Surrogate-model predictions

We ran estimated r²SCAN+rVV10 on CuPd(110) in contact with MnP-structured NiGe(011) (remark: this method has passed no lab check, and failed one on pairs that react) and found that its work of separation is 3.06 J/m2.
When Al3Sc(111) on HfSi2(101) (C49 structure) is calculated with estimated r²SCAN+rVV10 (remark: this method has passed no lab check, and failed one on pairs that react), the work of separation is 2.29 J/m2.
When R-3m NaHF2(11-20) on P-43m Cu3TaS4(110) is calculated with estimated r²SCAN+rVV10, the work of separation is 0.5 J/m2.
We ran estimated r²SCAN+rVV10 on Fe(110) with a PrMg(110) overlayer and found that its work of separation is 3.03 J/m2.
When RbAlF4(001) with a HfSi(001) overlayer is calculated with estimated r²SCAN+rVV10 (remark: this method failed a lab check: work of separation), the work of separation is 0.16 J/m2.
When P63/mmc VP(10-10) on Pmn21 Cu2MgSiS4(010) is calculated with estimated r²SCAN+rVV10 (remark: this method failed a lab check: work of separation), the work of separation is 0.74 J/m2.
We ran estimated r²SCAN+rVV10 on Y(0001) in contact with scheelite-structured CaWO4(001) (remark: this method failed a lab check: a work of adhesion's change between two substrates) and found that its work of separation is 1.75 J/m2.
We ran estimated r²SCAN+rVV10 on Ti5Si3(10-10) with a SrGa4(101) overlayer and found that its work of separation is 3.04 J/m2.